orthorhombic intermetallic MnCo5 in Cmmm was studied in ML-r²SCAN, where its bulk elastic modulus equals 184 GPa.

Cs2Rb2BeSb2 in R-3m was studied in ML-r²SCAN+rVV10, where its ΔH_f equals -0.5 eV per atom.

Within ML-r²SCAN+rVV10, CrPCl3 (2L) (remark: this method failed a lab check) is found to have an interlayer separation energy of 0.19 J m-2.

Within ML-r²SCAN+rVV10, Pnma SrCaGe(100) on P4/nmm Bi2OS2(001), fit 2 (remark: this method failed a lab check) is found to have a work of interfacial separation of 0.8 J m-2.

Within ML-PBEsol, orthorhombic copper iron boride CuFe3B4 in Pmm2 is found to have an intrinsic resistivity at 300 K of 38 uOhm cm.

Within ML-HSE06, tetragonal calcium lanthanum selenide CaLa2Se4 in I-42d is found to have a high-frequency dielectric constant ε_∞ of 7.4.

Within ML-r²SCAN, monoclinic La5Si2BO13 in Pm is found to have a shear modulus of elasticity of 55 GPa.

Within ML-r²SCAN, orthorhombic Zr3FeW2B2CO3 in Amm2 is found to have a shear modulus of elasticity of 143 GPa.

melt-quenched amorphous Ge-Ta-Zr-O (cation ratio Ge:Ta:Zr = 44:44:12) was studied in ML-r²SCAN with HSE06's shift (remark: a learned potential made the glass; this method failed a lab check), where its predicted Tauc bandgap E_g equals 5.0 eV.

NaN3(01-12)/Si(111) was studied in ML-r²SCAN+rVV10 with HSE06 band edges, where its valence band discontinuity ΔE_v (positive if higher in NaN3) equals -3.0 eV.

Within ML-HSE06, tetragonal sodium aluminum oxide NaAl11O17 in P-4m2 is found to have a high-frequency dielectric constant ε_∞ of 2.8.

Within ML-HSE06, F on Se's site in In2Se3 in Pnma (remark: further charges may be stable) is found to have a (+/0) thermodynamic transition level above the valence band edge of 1.4 eV.

Within ML-HSE06+SOC, the Ga0.625Al0.375P–Hg0.375Zn0.4375Cd0.1875S heterointerface, (001) orientation, at the in-plane lattice constant of GaAs (remark: this method failed a lab check) is found to have a conduction band discontinuity ΔE_c (positive if higher in Hg0.375Zn0.4375Cd0.1875S) of -0.7 eV.

tetragonal palladium sulfide Pd3S(110) in I-4 was studied in ML-r²SCAN, where its work function equals 5.0 eV.

Within ML-r²SCAN+rVV10, rhombohedral strontium bismuth carbide Sr3BiC in R32 is found to have a shear modulus of elasticity of 17 GPa.

Within ML-r²SCAN, hexagonal intermetallic Y5In3(10-10) in P63/mcm is found to have a surface energy σ of 1.1 J m-2.